Machine-learning estimates, not calculations

crystal	space group	case	theory	result
Si	Fd-3m	Al_i(+3), diamond-cubic	estimated r2SCAN	migration barrier 1.24 eV
wurtzite BeO	-	interstitial P atoms carrying total charge +5	ML-predicted HSE06	kinetic barrier to long-range diffusion 3.49 eV
InP	F-43m	In-site Nb with an adjacent In vacancy [-1], zinc-blende	surrogate r2SCAN	rate-limiting migration barrier 1.76 eV
SiC	-	vacancy-assisted Nb on C sites (with V_C) [+1], 3C	estimated r2SCAN	long-range migration barrier 6.24 eV
LiTaO3	R3c	Ni atom at an interstitial site in charge state +1, rhombohedral	estimated r2SCAN	rate-limiting migration barrier 1.17 eV
Y2O3	-	vacancy-assisted Hf on Y sites (with V_Y) in the -2 charge state, bixbyite	estimated r2SCAN	kinetic barrier to long-range diffusion 3.17 eV
GaAs	F-43m	Be migration by the interstitial mechanism, zinc-blende, charge 0	estimated r2SCAN	rate-limiting migration barrier 0.75 eV
SiO2	P3221	P_O + V_O complex, q = +1, α-quartz	ML-estimated r2SCAN	kinetic barrier to long-range diffusion 3.92 eV
LaAlO3	R-3c	W migration by the interstitial mechanism, rhombohedral, charge +4	surrogate r2SCAN	migration energy 2.56 eV
zinc-blende GaSb	-	interstitially diffusing B in the -1 charge state	ML-estimated r2SCAN	activation energy for migration 0.71 eV
Ga2O3	C2/m	B_i in the +1 charge state, β-phase	ML-predicted r2SCAN	migration barrier 1.28 eV
AlN	-	+5 state of mobile interstitial P, wurtzite	surrogate r2SCAN	diffusion barrier 3.14 eV
CoSi2	Fm-3m	O substituting Co and migrating via a Co vacancy, fluorite-type	ML-r2SCAN	kinetic barrier to long-range diffusion 3.69 eV
TiO2	P42/mnm	vacancy-mediated Lu_Ti (V_Ti partner) in the -5 charge state, rutile	ML-estimated r2SCAN	kinetic barrier to long-range diffusion 2.17 eV
diamond	-	Sb in interstitial configuration with charge +1	ML-predicted r2SCAN	migration barrier 5.84 eV
ZrO2	P42/nmc	Fe_int in charge state +4, tetragonal	ML-estimated HSE06	long-range migration barrier 2.03 eV